Output of a DFT surrogate for known or invented materials (not calculations):

Compound, Theory, Remark, Electron barrier [eV]
Ti4P3 on top of SiGe(110), ML-r²SCAN with HSE06 band edges, this method failed a lab check, 0.60